Values estimated by a neural network.

ML-HSE06 run on SiTeS (#14), Zn at the Si position (remark: further charges may be stable) finished: ε(0/−) − Ev = 1.01 eV
ML-r²SCAN with HSE06 band edges run on In₂SiSe (#122), Ni at the In position (remark: further charges may be stable) finished: ε(0/−) − Ev = 0.65 eV
ML-r²SCAN with HSE06 band edges run on alpha-mercuric chromate, F at the O position (remark: further charges may be stable) finished: ε(0/−) − Ev = 3.01 eV
ML-DD-RSH-CAM run on ordered Hf₀.₂₅Zr₀.₇₅O₂ (#1), Nb at the Zr position (remark: further charges may be stable) finished: ε(0/−) − Ev = 4.78 eV
ML-DD-RSH-CAM run on Ti2SiO6 (P222), Cl on O's site (remark: further charges may be stable) finished: ε(0/−) − Ev = 5.07 eV
ML-r²SCAN with HSE06 band edges run on silver aluminum sulfide (AgAlS₂) (#122), C at the S position (remark: further charges may be stable) finished: ε(0/−) − Ev = 1.36 eV
ML-r²SCAN with HSE06 band edges run on AgZn₃InS₅ (#1), Mn at the Zn position (remark: further charges may be stable) finished: ε(0/−) − Ev = 2.70 eV
ML-r²SCAN with HSE06 band edges run on antifluorite lithium oxide, Li vacancy (remark: further charges may be stable) finished: ε(0/−) − Ev = 1.39 eV
ML-HSE06 run on Cs₃Zn₂PaO₆ (#164), H in an interstitial position (remark: further charges may be stable) finished: ε(0/−) − Ev = 3.25 eV
ML-HSE06 run on ordered CdTe₀.₅Se₀.₅ (#160), Cd-on-Te antisite defect (remark: further charges may be stable) finished: ε(0/−) − Ev = 1.28 eV
ML-r²SCAN with HSE06 band edges run on barium zirconate (BaZrO₃) (#167), Nb at the Zr position (remark: further charges may be stable) finished: ε(0/−) − Ev = 4.29 eV
ML-r²SCAN+rVV10 with HSE06 band edges run on AgBi₅Se₈ (#146), Ag vacancy (remark: further charges may be stable) finished: ε(0/−) − Ev = 0.02 eV